the In0.0625Al0.6875Ga0.25N/In0.375Al0.625N heterojunction, coherently strained to (0001)-oriented Mg0.0625Zn0.9375O was studied in ML-HSE06+SOC (remark: this method failed a lab check), where its hole barrier from the first layer into the second equals -0.30 eV.
the Al0.125Ga0.875P/In0.3125Al0.6875P heterojunction, coherently strained to (001)-oriented GaAs0.875P0.125 was studied in ML-HSE06+SOC (remark: this method failed a lab check), where its hole barrier from the first layer into the second equals 0.44 eV.
the Al0.8125Ga0.1875As0.75Sb0.25/InAs0.25P0.75 heterojunction, coherently strained to (001)-oriented InP was studied in ML-HSE06+SOC (remark: this method failed a lab check), where its hole barrier from the first layer into the second equals 0.21 eV.
Within ML-HSE06+SOC, the Zn0.375Cd0.625Se/GaSb heterojunction, coherently strained to (001)-oriented Zn0.5625Cd0.4375Te (remark: this method failed a lab check) is found to have a hole barrier from the first layer into the second of -1.28 eV.
the Si0.8125Ge0.1875/In0.5625Al0.4375As0.3125P0.6875 heterojunction, coherently strained to (001)-oriented Si0.75Ge0.25 was studied in ML-HSE06+SOC (remark: this method failed a lab check), where its hole barrier from the first layer into the second equals 0.12 eV.
Within ML-HSE06+SOC, InAs/In0.5625Al0.4375As0.4375Sb0.5625 on InAs(001) (remark: this method failed a lab check) is found to have a hole barrier from the first layer into the second of -0.27 eV.
the Al0.1875Ga0.8125Sb/InP heterojunction, coherently strained to (001)-oriented InAs0.9375Sb0.0625 was studied in ML-HSE06+SOC (remark: this method failed a lab check), where its hole barrier from the first layer into the second equals 0.74 eV.
Within ML-HSE06+SOC, the In0.375Ga0.625As0.125Sb0.875/In0.3125Al0.6875As0.25Sb0.75 heterojunction, coherently strained to (001)-oriented GaSb (remark: this method failed a lab check) is found to have a hole barrier from the first layer into the second of 0.41 eV.
Within ML-HSE06+SOC, Al0.375Ga0.625As/GaAs on InP(001) (remark: this method failed a lab check) is found to have a hole barrier from the first layer into the second of -0.21 eV.
Within ML-HSE06+SOC, the In0.8125Al0.1875P/Al0.5625Ga0.4375As0.6875Sb0.3125 heterojunction, coherently strained to (001)-oriented GaAs0.6875Sb0.3125 (remark: this method failed a lab check) is found to have a hole barrier from the first layer into the second of -0.63 eV.
the InP/GaAs0.6875Sb0.3125 heterojunction, coherently strained to (001)-oriented ZnTe was studied in ML-HSE06+SOC (remark: this method failed a lab check), where its hole barrier from the first layer into the second equals -0.71 eV.
the GaAs/Si0.03125Ge0.96875 heterojunction, coherently strained to (001)-oriented Si0.75Ge0.25 was studied in ML-HSE06+SOC (remark: this method failed a lab check), where its hole barrier from the first layer into the second equals -0.55 eV.
the In0.5Al0.5As0.875P0.125/AlAs0.4375Sb0.5625 heterojunction, coherently strained to (001)-oriented GaSb was studied in ML-HSE06+SOC (remark: this method failed a lab check), where its hole barrier from the first layer into the second equals -0.17 eV.
Cd0.25Mg0.75S/In0.5Ga0.5P on ZnSe(001) was studied in ML-HSE06+SOC (remark: this method failed a lab check), where its hole barrier from the first layer into the second equals -1.69 eV.
the In0.25Ga0.75N/In0.1875Al0.125Ga0.6875N heterojunction, coherently strained to (0001)-oriented GaN was studied in ML-HSE06+SOC (remark: this method failed a lab check), where its hole barrier from the first layer into the second equals 0.16 eV.
the GaAs0.625P0.375/Zn0.375Cd0.625S0.9375Se0.0625 heterojunction, coherently strained to (001)-oriented GaAs was studied in ML-HSE06+SOC (remark: this method failed a lab check), where its hole barrier from the first layer into the second equals 1.27 eV.